* Al3Sc(111) deposited on Ta2O5(111): ML-r2SCAN+rVV10 with HSE06 band edges electron barrier 0.6 eV
* a-SiO2/a-HfO2 interface with Al–In oxide interlayer (cation ratio 50:50): ML-r2SCAN (remark: a learned potential made the glass; this method failed a lab check; the HfO2 is largely crystalline) threshold shift -0.01 V
* CaGaGeN3 (P2_1): ML-r2SCAN+rVV10 bulk modulus 154 GPa
* PbSnO3/Ba0.5Pb0.5HfO3 on BaZrO3(001): an ML model of a dielectric-dependent hybrid + spin-orbit coupling (remark: this method failed a lab check) hole barrier from the first layer into the second 0.1 eV
* Na3YSi6O15 (C2/m), N on O's site: ML-r2SCAN with HSE06 band edges (remark: further charges may be stable) transition level above valence band (0/-1) 2.7 eV
* Ag (P6_3/mmc), dilute Ru impurity: ML-r2SCAN heat of solution from its element 2.0 eV
* cubic MgO2, substitutional N on the O site: ML-HSE06 (remark: further charges may be stable) transition level above valence band (0/-1) 3.3 eV
* Zr3C4O (111) (Fd-3m): ML-r2SCAN work function 3.8 eV
* Zr3As2Se (C2): ML-r2SCAN phonon-limited resistivity at 300 K 52 μΩ cm
* InS(100) [Pnnm]/SnS2(0001) [P-3m1] junction: ML-r2SCAN+rVV10 with HSE06 band edges valence offset (film less substrate) 0.0 eV
* La3Pd4Ag2 (C2/m): ML-r2SCAN estimated band gap 0.0 eV
* Ag(001) deposited on SrSnO3(001): ML-r2SCAN+rVV10 with HSE06 band edges electron barrier 0.4 eV
* Al3V2Zn6Ga4B6 (P-6m2): ML-PBEsol bulk modulus 116 GPa
* CrGeRu10 (R-3m): ML-r2SCAN shear modulus 152 GPa
* Cd5Bi2Te7Se (R3m): ML-r2SCAN and r2SCAN+rVV10 static dielectric constant 23
* La3HfCo4 (Pmmm): ML-r2SCAN shear modulus 29 GPa